Al0.3125Ga0.6875As0.5625P0.4375–AlSb heterointerface on a (110) GaAs substrate / ML-HSE06 with spin–orbit coupling (remark: this method failed a lab check) / hole barrier from the first layer into the second: -1.07 eV
glassy Hf14.1Ta11.4Mg9O65.6 / ML-r2SCAN with HSE06's shift (remark: a learned potential made the glass; this method failed a lab check) / predicted Tauc gap: 5.02 eV
GeSi2N4 [P2_1/m], Bi replacing Ge (Bi(Ge)) / ML-r2SCAN with HSE06 band edges (remark: further charges may be stable) / transition level above valence band (0/-1): 2.39 eV
strontium manganese oxide Sr2MnO4 [I4_1/acd], Sr vacancy diffusion, ion charge: 2, path: the easiest / ML-r2SCAN+U on a learned potential's paths / migration barrier: 2.19 eV
Re (0001)/WB (112) interface / ML-r2SCAN+rVV10 (remark: this method failed a lab check) / work of separation: 5.07 J/m²
AlGaP (31.25% Al)–InGaP (87.5% In) heterointerface on a (001) GaP substrate / ML-HSE06 with spin–orbit coupling (remark: this method failed a lab check) / hole barrier from the first layer into the second: -0.51 eV
o-zirconium(IV) nitride, H interstitial (H(i)) / an ML model of the study of a defect (r2SCAN, against HSE06's band edges) (remark: further charges may be stable) / defect's formation energy in mid-gap, under the growth that favours it: 0.66 eV
GaAsP (93.75% P)–In0.1875Al0.8125As0.5P0.5 heterointerface on a (001) ZnS0.1875Se0.8125 substrate / ML-HSE06 with spin–orbit coupling (remark: this method failed a lab check) / hole barrier from the first layer into the second: 0.30 eV
BGeAsO6 [P2/m], temperature: 300 / ML-r2SCAN / mean lattice thermal conductivity with one isotope of each element at 300 K by the Boltzmann equation in r2SCAN: 26.9 W/(m K)
Ru2B3/AlGaSb2 (110) stack / ML-r2SCAN / interface energy: 0.86 J/m²
AlAsSb (18.75% Sb)–AlAs0.25P0.3125Sb0.4375 heterointerface on a (001) InP substrate / ML-HSE06 with spin–orbit coupling (remark: this method failed a lab check) / hole barrier from the first layer into the second: -0.11 eV
zinc hafnium oxide Zn4Hf3O10 [I4/mmm] / ML-r2SCAN (remark: without LO-TO splitting) / top optical phonon: 759 cm-1
mercury technetium oxide HgTc2O8 [P-3m1], (01-12) surface plane / ML-r2SCAN+rVV10 / ionization energy: 8.63 eV
glassy Si22.7Y15Bi2.8O33.9N25.6 / ML-r2SCAN with HSE06's shift (remark: a learned potential made the glass; this method failed a lab check) / predicted Tauc gap: 3.94 eV
AlGaN (18.75% Al)–InGaN (6.25% In) heterointerface on a (0001) InN substrate / ML-HSE06 with spin–orbit coupling (remark: this method failed a lab check) / electron barrier from the first layer into the second: -0.22 eV
Ba2Ca2P2Te [I4/mmm] / ML-r2SCAN+rVV10 / mean electron mass: 0.37 m_e